Estimates, from a fitted model

Each compound, then its ML-estimated band gap [electronvolts]
CsKS [Pnma] = 3.3
EuNi2GeS4 = 1.5
KNaV1.94P0.06O6 = 3.0
Mg2OF2 = 9.0
Zn0.23Hg0.77Se = 0.39
TcC2BrO3F2 [Cc] = 2.6
YTiVO6 = 2.8
NiO0.88F0.12 = 3.8
Ba3FeSe4Cl = 1.3
Ba3Dy2P4O16 = 6.9
Sr2V0.8As0.2O4 = 1.0
Al5CCl8 = 3.8
Ag2ZnGeSe4 = 1.6
Ag7AsO6 = 1.5
Ag7SbSe6 = 0.77
Ba2In0.7Al0.3SbS5 = 2.4
EuScNiS3 = 1.0
V4Na1.8Li0.2O11 = 1.7
AgSb(PSe3)2 = 1.7
Ga1.2Na0.38Se2.62 = 2.5
In0.97Al0.03P = 1.4
SmIn3S6 = 1.1
Zr2MnZnN4 = 1.6
Cu0.85Au0.15Ga2O4 [P4/ncc] = 2.4
Cs0.15ScTl0.85S2 [P63/mmc] = 1.6
AsPAl = 1.1
Pd0.25Cu0.75MgP2O7 = 2.9
CuHgSe0.5S0.5Br [Pmma] = 1.9
Tl2Mg3Te4 = 1.8
Sn0.99Ti0.01Nb2O6 = 2.4
Cu0.9Co0.1C2O4F8I2 = 2.9
TbIn3Se6 = 1.0